Rough figures, taken from calculations and perturbed at random

- m-HfO2, Sn occupying one Hf site and the Y-on-Hf substitution on neighbouring sites: approximate HSE06 transition level for 0/-1 relative to the VBM 0.66 eV